Machine-learning estimates, not calculations

Q: What does ML-predicted HSE06 give for the nearest-neighbour configuration of the Ta_Hf substitutional defect and the S_O substitutional defect in polar orthorhombic HfO2?
A: The binding energy (positive if they attract) (S_O(0) + Ta_Hf(-5) → S_O–Ta_Hf(-5)) is 1.05 eV.

Q: What does surrogate HSE06 give for Au on Si's site next to Be on Si's site in 3C-SiC?
A: The stabilization energy of the pair in Au_Si(0) + Be_Si(-1) → Au_Si–Be_Si(-1) is 0.6 eV.

Task: estimate the ML-HSE06 result for a nearest-neighbor pair of a V_Al vacancy and phosphorus at an oxygen site in α-Al2O3.
Answer: pair binding energy (P_O(+4) + v_Al(+1) → P_O–v_Al(+5)) 7.78 eV